Machine-learning estimates, not calculations

Task: estimate the surrogate r2SCAN+rVV10 result for tetragonal CdSnAs₂(110) on top of monoclinic NdSe₂(100).
Answer: work of separation 0.5 J/m²

Q: What does surrogate r2SCAN+rVV10 give for rhombohedral KLaTe₂(0001) on top of cubic CaO(100)?
A: The work of separation is 0.3 J/m².

Q: What does surrogate r2SCAN+rVV10 give for cubic LuIr₂(111) on top of rhombohedral NaRhO₂(0001) (remark: this method failed a lab check: work of separation)?
A: The work of separation is 1.3 J/m².

Q: What does surrogate r2SCAN+rVV10 give for cubic Fe(100) on top of tetragonal Mn₂Au(110)?
A: The work of separation is 3.2 J/m².

Task: estimate the surrogate r2SCAN+rVV10 result for hexagonal Lu(10-11) on top of trigonal Ta₂C(0001).
Answer: work of separation 3.6 J/m²

Q: What does surrogate r2SCAN+rVV10 give for hexagonal Zr(10-10) on top of cubic ZrB₁₂(110)?
A: The work of separation is 5.2 J/m².

Task: estimate the surrogate r2SCAN+rVV10 result for hexagonal Re(0001) on top of trigonal SrZn₂As₂(0001) (remark: this method failed a lab check: work of separation).
Answer: work of separation 2.4 J/m²

Task: estimate the surrogate r2SCAN+rVV10 result for P6422 TaSi2(10-10) on Pm-3m LaSn3(100).
Answer: work of separation 2.2 J/m²

Q: What does surrogate r2SCAN+rVV10 give for tetragonal Hf₃Te₂(001) on top of cubic RuAl(111)?
A: The work of separation is 1.9 J/m².

Task: estimate the surrogate r2SCAN+rVV10 result for Fm-3m Ni(100) on Fm-3m TiN(100).
Answer: work of separation 2.6 J/m²

Q: What does surrogate r2SCAN+rVV10 give for Pnma BiCuS2(001) on R-3m Ba3Nb2O8(01-12)?
A: The work of separation is 0.6 J/m².

Task: estimate the surrogate r2SCAN+rVV10 result for hexagonal PdTe(10-11) on top of cubic Ag(100).
Answer: work of separation 1.4 J/m²